| Formula | Symmetry | Case | Theory | Remark | E(+1/0) - E_VBM [eV] |
|---|---|---|---|---|---|
| orthorhombic K2ZnSi4O10 | P212121 | Fe-on-Zn substitution (FeZn) | ML-r2SCAN with HSE06 band edges | further charges may be stable | 3.34 |
| monoclinic LiPbNpO5 | C2/c | vanadium-on-Li substitution | ML-r2SCAN with HSE06 band edges | further charges may be stable | 2.45 |
| cubic BaZrO3 | Pm-3m | vanadium-on-Zr substitution | ML-HSE | further charges may be stable | 1.91 |
| tetragonal SrCdS2 | P-4m2 | Cd antisite on the S site (CdS) | ML-HSE | further charges may be stable | 2.09 |